Predictions of a model fitted to DFT for known or invented materials (not calculations).

* monoclinic RbLa3Mg2Ag3As6 [#8], neutral La vacancy (VLa), La-rich conditions: ML-DFT-r2SCAN defect formation enthalpy ΔHf 6.4 eV
* hexagonal Er2FeSi3 [#194], neutral Er vacancy (VEr), Er-rich conditions: ML-r2SCAN+rVV10 defect formation enthalpy ΔHf 4.0 eV
* orthorhombic BiInS3 [#62], neutral S vacancy (VS), S-rich conditions: ML-DFT-r2SCAN defect formation enthalpy ΔHf 2.1 eV
* cubic Rh2TaAl [#225], neutral Rh vacancy (VRh), Rh-rich conditions: ML-DFT-r2SCAN defect formation enthalpy ΔHf 0.9 eV
* cubic manganese silicide (MnSi) [#198], neutral Si vacancy (VSi), Si-rich conditions: ML-DFT-r2SCAN defect formation enthalpy ΔHf 2.2 eV
* tetragonal Fe3Rh5 [#123], neutral Rh vacancy (VRh), Rh-rich conditions: ML-DFT-r2SCAN defect formation enthalpy ΔHf 1.7 eV
* trigonal Ag4CS3 [#156], neutral S vacancy (VS), S-rich conditions: ML-DFT-r2SCAN defect formation enthalpy ΔHf 1.2 eV
* Ca3LaAsS3 [I-43m], neutral S vacancy, S-rich: ML-r2SCAN+rVV10 defect formation enthalpy ΔHf 5.2 eV
* MoNi5Zn4 [P4/mmm], neutral Mo vacancy, Mo-rich: ML-DFT-r2SCAN defect formation enthalpy ΔHf 1.5 eV
* monoclinic Ca3W8S12 [#12], neutral S vacancy (VS), S-rich conditions: ML-DFT-r2SCAN defect formation enthalpy ΔHf 3.5 eV
* triclinic Tl2Mn3O8 [#2], neutral O vacancy (VO), O-rich conditions: ML-DFT-r2SCAN defect formation enthalpy ΔHf 1.8 eV
* orthorhombic Ga2VO4(AsO4) [#26], neutral O vacancy (Vac_O), O-rich conditions: ML-DFT-r2SCAN defect formation enthalpy ΔHf 2.0 eV
* tetragonal BaBOsPdN3 [#129], neutral N vacancy (VN), N-rich conditions: ML-DFT-r2SCAN defect formation enthalpy ΔHf 2.0 eV
* PbMgCdO4 [Imma], neutral Pb vacancy, Pb-rich: ML-r2SCAN+rVV10 defect formation enthalpy ΔHf 7.7 eV
* triclinic Rb4Mg2S5 [#1], neutral S vacancy (VS), S-rich conditions: ML-r2SCAN+rVV10 defect formation enthalpy ΔHf 1.0 eV
* rhombohedral NiCu7Mn6 [#166], neutral Cu vacancy (VCu), Cu-rich conditions: ML-DFT-r2SCAN defect formation enthalpy ΔHf 1.1 eV